Crystal & Functional & Remark & ρ [g cm⁻³] \\
\hline
a-Si$_{0.43}$Ti$_{0.3}$Hf$_{0.27}$O$_{2}$ & ML-r²SCAN+rVV10 & a learned potential made the glass & 4.50 \\